Formula & Symmetry & System & Theory & Remark & (0/-) acceptor level above the valence band [eV] \\
\hline
KSm(CO3)2 & C2/c & N_O & ML-r²SCAN with HSE06 band edges & further charges may be stable; 4f levels left out & 2.8 \\
NaYbO2 & C2/c & Cr on Yb's site & ML-r²SCAN with HSE06 band edges & further charges may be stable & 3.7 \\
Ca2GeSiN4 & I-4 & Nd_Ca & ML-r²SCAN with HSE06 band edges & further charges may be stable; 4f levels left out & 4.1 \\
Cu2MgSiTe4 & I-42m & Mg-site vanadium & ML-HSE06 & further charges may be stable & 1.6 \\
Be2Ge2As3P & C2 & Al_Ge & ML-r²SCAN with HSE06 band edges & further charges may be stable & 0.0 \\
Al2BiAs & I-42d & V_As & ML-r²SCAN with HSE06 band edges & further charges may be stable & 0.8 \\
SrCuGdSe3 & P21/m & Li_Sr & ML-HSE06 & further charges may be stable & 0.1 \\
TeSe4 & Cc & V_Te & ML-r²SCAN+rVV10 with HSE06 band edges & further charges may be stable & 0.5 \\
Ba4In2Te2Se5 & P4/mbm & Sn_In & ML-DD-RSH-CAM & further charges may be stable & 2.0 \\
CaMgSn2O6 & C2/c & V_Sn & ML-HSE06 & further charges may be stable & 2.3 \\
MnGeS4 & C2/m & Mn_i & ML-HSE06 & further charges may be stable & 1.1 \\
Ba4LiAuO6 & Cmcm & O_i & ML-HSE06 & further charges may be stable & 1.6 \\
BeAl6Zn3In2Te8Se8 & C2 & V_Se & ML-r²SCAN+rVV10 with HSE06 band edges & further charges may be stable & 1.8 \\
Al4SnSe7 & Pc & At_Se & ML-r²SCAN+rVV10 with HSE06 band edges & further charges may be stable & 2.4 \\
GaAsO4 & P3121 & Cr_Ga & ML-r²SCAN with HSE06 band edges & further charges may be stable & 5.2 \\
BaAl2(P2O7)2 & P-1 & N_O & ML-HSE06 & further charges may be stable & 3.1 \\
Ge3O4 & P42/mbc & N_O & ML-HSE06 & further charges may be stable & 0.7 \\
ordered In0.5Al0.5Sb & P-4m2 & C_Sb & ML-r²SCAN+rVV10 with HSE06 band edges & further charges may be stable & 0.0 \\
ZnAs2 & P21/c & Si_As & ML-r²SCAN with HSE06 band edges & further charges may be stable & 0.1 \\
GeWO4 & Pna21 & Si_Ge & ML-HSE06 & further charges may be stable & 2.1 \\
Tb6ScNb3Ga2Co2S20 & P63 & V_Ga & ML-r²SCAN+rVV10 with HSE06 band edges & further charges may be stable; 4f levels left out & 0.5 \\
MgZnSe2 & P-4m2 & Fe on Mg's site & ML-r²SCAN+rVV10 with HSE06 band edges & further charges may be stable & 3.0 \\
Cu2HgSiTe2S2 & C2 & Al_Te & ML-r²SCAN with HSE06 band edges & further charges may be stable & 0.6 \\
Ba6SnNb4O18 & R-3m & N_O & ML-HSE06 & further charges may be stable & 1.6 \\